Rough figures, taken from calculations and perturbed at random

- ZnTe, Cl_{Te}–Al_{Zn} pair: approximate HSE06 hybrid DFT (remark: the host may rearrange around Al_Zn–Cl_Te(0); Al_Zn–Cl_Te(-2) can rearrange into a lower defect; the host may rearrange around Al_Zn–Cl_Te(-2); Al_Zn–Cl_Te can rearrange into a lower defect) (0/-2) transition level below the conduction band 0.01 eV